Neural-network predictions (not simulated directly):

* TaRu deposited on H-terminated diamond (001): ML-r2SCAN with HSE06 band edges (remark: this method failed a lab check) electron barrier 4.4 eV
* Fe3Si deposited on Si (110), with segregated S: ML-r2SCAN with HSE06 band edges (remark: this method failed a lab check) electron barrier 0.3 eV
* Pt3Ga deposited on AlP (001): ML-r2SCAN with HSE06 band edges (remark: this method failed a lab check) electron barrier 0.8 eV
* NbRh deposited on H-terminated diamond (110): ML-r2SCAN with HSE06 band edges (remark: this method failed a lab check) electron barrier 4.7 eV